Surrogate-model predictions

Formula & Space group & Case & Functional & Remark & Result \\
\hline
monoclinic HfO2 & - & In_Hf-Nb_Hf pair & estimated HSE06 & - & binding energy (attraction positive) for In_Hf(-1) + Nb_Hf(-1) → In_Hf–Nb_Hf(-2) -0.16 eV \\
wurtzite GaN & P63mc & 1NN complex of an interstitial Li atom with Mo substituting for Ga & ML-HSE06 & - & binding energy (attraction positive) for Mo_Ga(0) + Li_i(+1) + e⁻ → Mo_Ga–Li_i(0) 0.41 eV \\
monoclinic ZrO2 & P21/c & nearest-neighbor pair of Ta in place of one Zr atom and Ta in place of one Zr atom & ML-estimated HSE06 & shallow levels aren't counted & ε(0/-1) above the valence band maximum 5.19 eV \\
HfZrO4 & Pc & Y substituting for Hf and a single Fe interstitial on neighbouring sites, an ordered alloy & ML-HSE06 & shallow levels aren't counted & +3/+2 charge-state transition energy above the VBM 1.12 eV \\
α-Al2O3 & - & Fe on Al's site next to Mo on Al's site & ML-estimated HSE06 & shallow levels aren't counted & -3/-4 level below the conduction band minimum 0.05 eV \\
diamond cubic Si & Fd-3m & N interstitial beside a Cr interstitial & estimated HSE06 & shallow levels aren't counted & position of the +1/0 level above the VBM 0.42 eV \\
4H-SiC & - & Cl in place of one C atom paired with Mo on the C site & ML-predicted HSE06 & - & complex binding energy with E_F at the valence band's top -1.92 eV \\
low quartz (SiO2) & - & nearest-neighbour pair of a single Cu interstitial and one B atom in place of a host Si atom & ML-HSE06 & - & binding energy when E_F lies at the valence band's top 0.88 eV \\
Y3Al5O12 & - & Se_O bound to a nearest-neighbour O vacancy carrying total charge +2, garnet & surrogate r2SCAN & - & long-range migration barrier 2.08 eV \\
zinc-blende GaAs & F-43m & 1NN complex of Y on the Ga sublattice with one Ni atom in place of a host Ga atom & estimated HSE06 & - & pair binding energy (Ni_Ga(-1) + Y_Ga(0) → Ni_Ga–Y_Ga(-1)) 0.03 eV \\
hafnon (HfSiO4) & - & Na on Hf's site next to interstitial Cu & surrogate HSE06 & - & binding energy associated with Na_Hf(0) + Cu_i(+2) → Na_Hf–Cu_i(+2) 2.05 eV \\
wurtzite AlN & - & Ga substituting for Al and one Fe atom in place of a host Al atom side by side & ML-HSE06 & - & binding energy of the complex formed via Fe_Al(0) + Ga_Al(0) → Fe_Al–Ga_Al(0) -0.02 eV \\
tetragonal SrTiO3 & - & 1NN complex of one Al atom in place of a host Sr atom with Fe substituting for Ti & ML-HSE06 & - & binding energy (positive if they attract) (Al_Sr(+1) + Fe_Ti(-2) → Al_Sr–Fe_Ti(-1)) 0.15 eV \\
CuAu-I ordered InGaAs2 & P-4m2 & Hf on Ga's site next to Sc on Ga's site, an ordered alloy & surrogate HSE06 & - & equilibrium binding energy at the valence band's top 0.03 eV \\
AlAs & - & Co in interstitial configuration in the +1 charge state, zinc-blende & estimated r2SCAN & - & rate-limiting migration barrier 0.64 eV \\
zinc-blende CdTe & F$\bar{4}$3m & interstitial vanadium diffusion, charge state +1 & surrogate r²SCAN & - & migration barrier 0.78 eV \\
rock-salt TaC & - & Ni substituting Ta and migrating via a Ta vacancy & ML-estimated r2SCAN & - & migration barrier 4.04 eV \\
bulk hexagonal BN & - & C on B's site next to interstitial Li & ML-estimated HSE06 & - & binding energy (positive if they attract) (C_B(0) + Li_i(+1) → C_B–Li_i(+1)) 0.25 eV \\
rutile SnO2 & - & Cu on Sn's site next to Sc on Sn's site & estimated HSE06 & shallow levels aren't counted & -1/-2 thermodynamic level (from VBM) 1.51 eV \\
bulk 2H-WSe2 & - & Ag_W-Zr_W pair & surrogate HSE06 & - & fixed-charge binding energy (q = -2) 0.45 eV \\
cubic diamond (C) & - & single B atom replacing C paired with one Lu atom in place of a host C atom at nearest-neighbour distance & ML-HSE06 & - & binding energy (positive if they attract) (B_C(-1) + Lu_C(+1) → B_C–Lu_C(0)) 2.09 eV \\
cuprite Cu2O & - & substitutional Li on the Cu site immediately neighbouring Si at a site normally held by Cu & surrogate HSE06 & - & binding energy (positive if they attract) (Li_Cu(0) + Si_Cu(0) → Li_Cu–Si_Cu(0)) 0.13 eV \\
β-Ga2O3 & - & complex of Cd replacing a Ga atom and a Cu_i interstitial & ML-HSE06 & - & reaction energy gain for Cd_Ga(0) + Cu_i(+2) → Cd_Ga–Cu_i(+2) 0.43 eV \\
rhombohedral LaAlO3 & R-3c & first-neighbour pair formed by C on the Al sublattice and the Ca_La substitutional defect & estimated HSE06 & shallow levels aren't counted & E(+1/0) − E_VBM 0.69 eV \\
BeO & P63mc & vacancy-mediated Ga diffusion, wurtzite, on O's site, paired with a vacancy of O, charge +1 & surrogate HSE06 & - & migration energy 4.19 eV \\
MgO & - & mobile interstitial Mn carrying total charge +1, rock-salt & estimated r2SCAN & - & kinetic barrier to long-range diffusion 0.4 eV \\
germanium & - & B at a site normally held by Ge directly beside one Cu atom in an interstitial position & ML-HSE06 & - & binding energy (positive if they attract) (Fermi level at mid-gap) 0.39 eV \\
wurtzite ZnO & - & nearest-neighbour configuration of a single Ta atom replacing Zn and a single As atom replacing Zn & ML-estimated HSE06 & shallow levels aren't counted & transition level above valence band (+3/+2) 1.7 eV \\
InGaZnO4 & P2/m & Ag_Ga-F_O complex, an ordered alloy & estimated HSE06 & - & binding energy (positive if they attract) (Ag_Ga(+1) + F_O(+1) → Ag_Ga–F_O(+2)) 0.12 eV \\
zinc-blende GaP & - & O_P-W_Ga pair & surrogate HSE06 & - & binding energy (positive if they attract) (O_P(0) + W_Ga(0) → O_P–W_Ga(0)) 1.41 eV \\
alpha-SnO & - & C_O-Si_Sn complex & estimated HSE06 & - & binding energy (positive if they attract) (C_O(0) + Si_Sn(0) → C_O–Si_Sn(0)) 0.51 eV \\